Neural-network predictions for materials that may not exist

Crystal	Space group	Theory	Result
PbLa2S4	Fd-3m	ML-HSE	high-frequency dielectric constant 5.69
Ba2Ho2O5	P21/c	ML-HSE	high-frequency dielectric constant 3.70
BaHfLaO6Y	P21	ML-r²SCAN	high-frequency dielectric constant 4.31
HfNa2O6Te	P21/c	ML-r²SCAN	high-frequency dielectric constant 3.73
CuLaO2	P63/mmc	ML-r²SCAN	high-frequency dielectric constant 4.55
TlCr(SeO4)2	C2/m	ML-HSE06, on the structure from r²SCAN+U	high-frequency dielectric constant 3.17
GeNiO3	R32	ML-r²SCAN+U	high-frequency dielectric constant 4.26
Ba3Bi2FeH3O12Sr6	P1	ML-HSE	high-frequency dielectric constant 4.00
BeSiN2	Pna21	ML-r²SCAN	electronic contribution to the dielectric constant from r2SCAN 4.24
Bi4Nb4O23SiSr5	C2/c	ML-r²SCAN	electronic contribution to the dielectric constant from r2SCAN 4.76
In2N3Sc	C2/m	ML-B3LYP	high-frequency dielectric constant 7.78
Ni4O14Ra2TmV3	P1	ML-HSE	high-frequency dielectric constant 4.24
Se2Th	P-3m1	ML-HSE	high-frequency dielectric constant 6.18
PdC3NH4I	P-1	ML-HSE	high-frequency dielectric constant 3.76
FeO6P2	P-1	ML-HSE	high-frequency dielectric constant 2.65
AlIn2O12V3	Pna21	ML-r²SCAN+U	high-frequency dielectric constant 3.76
As2BeNa4	R-3m	ML-r²SCAN and r²SCAN+rVV10	high-frequency dielectric constant 5.16
KNbSiO5	P21/c	ML-HSE06, on the structure from r²SCAN+U	high-frequency dielectric constant 3.33
CoO13Th6	R-3	ML-HSE	high-frequency dielectric constant 4.25
H27C20SeN27O5	Pc	ML-r²SCAN	high-frequency dielectric constant 2.81
K3Np2O9Pa	C2	ML-r²SCAN+U and HSE06	high-frequency dielectric constant 3.81
GaS6Sm3	Pnnm	ML-r²SCAN	electronic contribution to the dielectric constant from r2SCAN 7.29
Mn2Mo2Na8O20P3Zn	P-1	ML-HSE06, on the structure from r²SCAN+U	high-frequency dielectric constant 3.08
O32Sn15Zr	Fmmm	ML-HSE	high-frequency dielectric constant 3.93
CsLiO4W	Pmm2	ML-HSE	high-frequency dielectric constant 2.48
AcAl2BiTe6	Imm2	ML-HSE	high-frequency dielectric constant 9.0
Rb2AlSi3AgO9	P21/m	ML-r²SCAN	high-frequency dielectric constant 2.53
AgGeO4Rh	P4122	ML-r²SCAN	electronic contribution to the dielectric constant from r2SCAN 6.09
Cs3F16NaO8Re4	P-421m	ML-HSE	high-frequency dielectric constant 2.27
M'-ErO4Ta	-	ML-HSE	high-frequency dielectric constant 4.08
InN6Sr2W	P1	ML-HSE	high-frequency dielectric constant 5.93
BaBiSbTe4	Cmc21	ML-r²SCAN	electronic contribution to the dielectric constant from r2SCAN 16.7